Q: What does ML-r²SCAN give for La9N8P4Sc3 (C2/m)?
A: The widest phonon gap is 3 cm-1.

Task: estimate the ML-r²SCAN result for Ge2Pt3Rh (P41).
Answer: interband ε2 (0.75 eV) 33.9